Surrogate-model predictions

TlInS2(10-10) covered by Sr3Ti2O7(001) by surrogate r2SCAN+rVV10 -> work of separation per unit area 0.6 J m⁻²
ScVO4(100) covered by YVO4(100) by surrogate r2SCAN+rVV10 -> work of separation per unit area 1.6 J m⁻²
Cmcm HfTe5(010) on Fm-3m Ir(111) by surrogate r2SCAN+rVV10 -> work of separation per unit area 1.3 J m⁻²
Pm-3m LiTl(100) on R-3m MgAl2Se4(0001) by surrogate r2SCAN+rVV10 (remark: this method failed a lab check: work of separation) -> work of separation per unit area 0.5 J m⁻²
YP(100) covered by ZrN(100) by surrogate r2SCAN+rVV10 -> work of separation per unit area 1.2 J m⁻²
VN(100) covered by NbSi2(10-10) by surrogate r2SCAN+rVV10 -> work of separation per unit area 2.2 J m⁻²
SrHCl(001) covered by Ni3Sn4(001) by surrogate r2SCAN+rVV10 (remark: this method failed a lab check: work of separation) -> work of separation per unit area 0.3 J m⁻²
InAs(110) covered by Hf3Te2(001) by surrogate r2SCAN+rVV10 (remark: this method failed a lab check: work of separation) -> work of separation per unit area 0.3 J m⁻²
BaSe(100) covered by YF3(010) by surrogate r2SCAN+rVV10 -> work of separation per unit area 0.3 J m⁻²
P-62m Pt2Ge(10-10) on P2/c ScNbO4(010) by surrogate r2SCAN+rVV10 (remark: this method failed a lab check: work of separation) -> work of separation per unit area 0.9 J m⁻²
Li2O(111) covered by CoSn2(100) by surrogate r2SCAN+rVV10 (remark: this method failed a lab check: work of separation) -> work of separation per unit area 0.5 J m⁻²
P42/mnm CoGa3(001) on P63/mmc Tm(0001) by surrogate r2SCAN+rVV10 -> work of separation per unit area 3.4 J m⁻²